Machine-learning estimates, not calculations

ZrB2(11-20)/TiN(100) stack by surrogate r2SCAN+rVV10 → work of separation 2.52 J/m²
Ni3Sn4(100)/α-W(111) stack by surrogate r2SCAN+rVV10 → work of separation 4.46 J/m²